{"formula": "YbHg(100) [Pm-3m]/ZnS(111)A [F-43m] contact", "xc": "ML-r²SCAN+rVV10 with HSE06 band edges", "remark": "this method failed a lab check", "hole barrier [eV]": 2.5}
{"formula": "Cr2H12FeN10O6", "sg": "P-1", "xc": "ML-r²SCAN+rVV10", "magnetisation [T]": 0.03}
{"formula": "Ti2FeNiIr2Bi2", "sg": "P-4m2", "xc": "ML-r2SCAN", "universal anisotropy index": 2.0}
{"formula": "Ag3POS3", "sg": "Cmc21", "xc": "ML-r2SCAN", "electron polaron binding [meV]": 28}
{"formula": "Ga0.5625In0.4375As/Mg0.5Zn0.5Te heterostructure, pseudomorphic on InP(110)", "xc": "ML-HSE06+SOC", "estimated second layer's gap [eV]": 1.7}
{"formula": "YNiAl2 intermetallic", "sg": "Cmmm", "xc": "ML-r2SCAN", "mean interband ε2 from 800 to 2500 nm": 27}
{"formula": "Ge0.15625Si0.84375/Al0.875In0.125P heterostructure, pseudomorphic on Si0.25Ge0.75(001)", "xc": "ML-HSE06+SOC", "estimated second layer's gap [eV]": 1.8}
{"formula": "Ga2SiGe3P2Pt4", "sg": "I4/mmm", "xc": "ML-r2SCAN", "permittivity at 633 nm (ε2)": 18}
{"formula": "Cs3OCl", "sg": "Pm-3m", "xc": "ML-r2SCAN", "density [g/cm³]": 4.1}
{"formula": "KRbAs2P16H", "sg": "P2", "xc": "ML-r²SCAN+rVV10", "electron mass (along c) [m_e]": 1.2}
{"formula": "sodium titanium vanadium oxide NaTiV2O7", "sg": "P2_1/c", "xc": "ML-r²SCAN+U", "estimated gap slope with log volume [eV]": 1.2}
{"formula": "La2IrIn intermetallic", "sg": "Ima2", "xc": "ML-r2SCAN", "states at the Fermi level [per eV per atom]": 0.8}
{"formula": "Y5GeSe4", "sg": "I4/mmm", "xc": "ML-r2SCAN", "interband ε2 (0.5 eV)": 25}
{"formula": "Hf4MnFe2", "sg": "R-3m", "xc": "ML-r2SCAN", "least unscreened plasma energy over polarisations [eV]": 2.6}
{"formula": "PdNi2Au9 intermetallic", "sg": "P4/mmm", "xc": "ML-r2SCAN", "permittivity at 633 nm (ε2)": 15}
{"formula": "CaY8Mg3Zr4O24", "sg": "P4/nmm", "xc": "ML-r2SCAN", "cohesive energy [eV/atom]": 6.9}